At the ML-r²SCAN+rVV10 level, W (110) deposited on ZnTiO3 (10−14) (ilmenite type) (remark: this method failed a lab check) shows an ideal work of separation (W_sep) of 2.08 J/m².
According to an ML model of an optimally tuned hybrid with spin-orbit coupling, Sr4SiO6 (R-3c) has a predicted energy band gap of 6.20 eV.